Estimated by a model fitted to DFT

surrogate r2SCAN+rVV10 predicts that body-centered tetragonal In(101) on hexagonal YB$_{2}$(10$\bar{1}$0) has a work of separation of 2.46 J/m².
surrogate r2SCAN+rVV10 predicts that orthorhombic HfSi(110) on cubic RbCaF$_{3}$(110) (remark: this method failed a lab check: work of separation) has a work of separation of 0.97 J/m².
surrogate r2SCAN+rVV10 gives tetragonal MoSi$_{2}$(101) on orthorhombic Nb$_{2}$C(201) a work of separation of 4.06 J/m².
surrogate r2SCAN+rVV10 predicts that TiSi2-type RuAl$_{2}$(111) on orthorhombic GaO$_{2}$H(100) has a work of separation of 1.42 J/m².
surrogate r2SCAN+rVV10 gives the TiO2-terminated BaTiO$_{3}$(001)/In(101) interface (remark: this method failed a lab check: a work of adhesion's change between two substrates) a work of separation of 0.84 J/m².
surrogate r2SCAN+rVV10 gives Pnma PdGe(011) on R-3m Ca2AsI(0001) (remark: this method failed a lab check: work of separation) a work of separation of 0.32 J/m².
surrogate r2SCAN+rVV10 gives Fm-3m TaN(100) on Pm-3m Mg3NF3(100) (remark: this method failed a lab check: work of separation) a work of separation of 1.54 J/m².
surrogate r2SCAN+rVV10 predicts that P63/mmc Nb2GaC(0001) on Fm-3m LaMg3(111) has a work of separation of 3.09 J/m².
surrogate r2SCAN+rVV10 predicts that body-centered tetragonal In(101) on anti-ThCr2Si2-type Gd$_{2}$BiO$_{2}$(101) has a work of separation of 0.79 J/m².
surrogate r2SCAN+rVV10 predicts that the LaGaO$_{3}$(100)/TiAl(101) interface (remark: this method failed a lab check: a work of adhesion's change between two substrates) has a work of separation of 2.43 J/m².
surrogate r2SCAN+rVV10 predicts that hexagonal BaAg$_{5}$(0001) on cubic ScB$_{12}$(111) has a work of separation of 2.61 J/m².
surrogate r2SCAN+rVV10 gives monoclinic HfTe$_{3}$(001) on cubic FeNi$_{3}$(110) a work of separation of 1.79 J/m².